Surrogate-model predictions

- monoclinic HfO2 in P21/c, C replacing a Hf atom paired with a Lu_Hf substitution: estimated HSE06 pair binding energy (C_Hf(-2) + Lu_Hf(-1) → C_Hf–Lu_Hf(-3)) -0.04 eV
- α-Al2O3 in R-3c, Sn on the Al sublattice in the first coordination shell of a single Zr atom replacing Al: estimated HSE06 (remark: shallow levels aren't counted) thermodynamic charge transition level (+2/0) from the valence band 4.81 eV
- monoclinic ZrO2, nearest-neighbor pair of Ga at a Zr site and Be substituting for Zr: surrogate HSE06 binding energy with pair and constituents neutral 1.2 eV
- α-quartz SiO2, sodium atom at an interstitial site beside a copper interstitial: ML-estimated HSE06 (remark: shallow levels aren't counted) transition level above valence band (+2/0) 4.46 eV
- litharge-type SnO, W on Sn's site next to a vacancy of O: ML-HSE06 charge-conserving binding energy for W_Sn(0) + v_O(0) → W_Sn–v_O(0) 0.29 eV
- β-Si3N4, substitutional O on the N site immediately neighbouring the Re_Si substitutional defect: ML-predicted HSE06 (remark: shallow levels aren't counted) thermodynamic charge transition level (-3/-4) from the valence band 5.56 eV
- 4H-SiC, Zn at a site normally held by Si in the first coordination shell of the C_Si substitutional defect: ML-HSE06 energy released by the reaction C_Si(0) + Zn_Si(-1) → C_Si–Zn_Si(-1) 0.33 eV
- α-GaN, Ge at a site normally held by Ga directly beside a single Na atom replacing Ga: ML-predicted HSE06 (remark: shallow levels aren't counted) ε(0/-1) above the valence band maximum 0.76 eV
- zinc-blende InP in F-43m, arsenic at a phosphorus site next to phosphorus on the indium site: ML-estimated HSE06 (remark: shallow levels aren't counted) E_C − ε(+1/0) 0.5 eV
- HfZrO4 in Pc, Sr at a site normally held by Hf and Mn at a site normally held by Hf on neighbouring sites, an ordered alloy: surrogate HSE06 binding energy (positive if they attract) (Mn_Hf(-1) + Sr_Hf(-2) → Mn_Hf–Sr_Hf(-3)) -0.01 eV
- zinc-blende GaAs, substitutional In on the Ga sublattice paired with interstitial N: ML-HSE06 binding energy of the -1 complex 0.06 eV
- BN in P63/mmc, Se interstitial in the 0 charge state, hexagonal: estimated r2SCAN migration barrier 0.12 eV
- β-Ga2O3 in C2/m, nearest-neighbor pair of an O interstitial and a S atom occupying an O site: ML-HSE06 (remark: shallow levels aren't counted) transition level below conduction band (0/-2) 0.84 eV
- bulk 2H-WSe2, O at a site normally held by Se with substitutional Ga on the Se site as its nearest neighbour: ML-predicted HSE06 binding energy associated with Ga_Se(0) + O_Se(0) → Ga_Se–O_Se(0) 0.29 eV
- zinc-blende CdTe in F-43m, Br_Te-Cl_Te pair: ML-predicted HSE06 Fermi-level-dependent binding energy at mid-gap -0.1 eV
- rutile TiO2, W_Ti-F_i complex: estimated HSE06 (remark: shallow levels aren't counted) transition level above valence band (+2/+1) 0.53 eV